Na₄AtCl₃ (space group Cmmm) by ML-HSE => predicted Eg^dir (with SOC) 3.73 eV